# Approximate values from a learned model for materials that may not exist

Compound	Symmetry	System	Functional	IP [eV]
Sb2Te3	P-3m1	(0001) surface, from the bulk band edges	ML-HSE06	4.84